Approximate values from a learned model for known or invented materials:

ML-r2SCAN+rVV10 and r2SCAN predicts that Ga₇S₁₀ in No. 155 has a maximum shear piezoelectric response d_shear of 2.97 pC/N.
ML-r2SCAN predicts that BaLaGa3OS6 in P21 has a maximum shear piezoelectric response d_shear of 6.5 pC/N.
ML-r2SCAN predicts that LiMg₂InS₄ in No. 8 has a maximum shear piezoelectric response d_shear of 15.1 pC/N.
ML-r2SCAN gives Cs2ZnSnTe3S in Cm a maximum shear piezoelectric response d_shear of 13.7 pC/N.
ML-r2SCAN+U and HSE06 predicts that CaGeFeWO₆ in No. 1 has a maximum shear piezoelectric response d_shear of 13.9 pC/N.
ML-r2SCAN+U and HSE06 predicts that RaGeO3 in R3c has a maximum shear piezoelectric response d_shear of 14.2 pC/N.
ML-r2SCAN gives RuGe₄P₄ in No. 1 a maximum shear piezoelectric response d_shear of 2.40 pC/N.
ML-r2SCAN predicts that Ba2SrIn3N3O3 in Pca21 has a maximum shear piezoelectric response d_shear of 15.8 pC/N.